# Learned estimates of DFT results for real and hypothetical materials (not calculations)

rhombohedral Rb3AcMoH6O9 [No. 167] by ML-r²SCAN -> in-plane electron effective mass m*_ab 9.1 m_e
Bi2TiO5 [Pnma] by ML-r²SCAN -> I_IR of the strongest band 1888 km/mol
La9InTe14 [P1] by ML-r2SCAN+rVV10 -> E(VB) − E(VB−1) 0.546 eV
rhombohedral AuCrSe2 [No. 166] by ML-r²SCAN -> vibrational free energy at 298 K -34 meV per atom